# Neural-network predictions (not calculations)

When TlCdPSe3 [Pmn21] (temperature: 300) is calculated with ML-r²SCAN+rVV10, the average lattice thermal conductivity κL at room temperature without isotope scattering (Boltzmann transport equation, r2SCAN) is 0.39 W/(m·K).